{"formula": "LiAc3YBe4O11", "sg": "P1", "xc": "ML-r2SCANh", "estimated electronic band gap [eV]": 0.4}
{"formula": "hexagonal InHf3N5", "sg": "P63/mmc", "xc": "ML-r2SCAN", "estimated electronic band gap [eV]": 0.8}
{"formula": "tetragonal Al2Zr3N5", "sg": "I4/mmm", "xc": "ML-r2SCAN", "estimated electronic band gap [eV]": 0.0}
{"formula": "orthorhombic LaFeRhN2", "sg": "Cmm2", "xc": "ML-r2SCAN", "estimated electronic band gap [eV]": 0.0}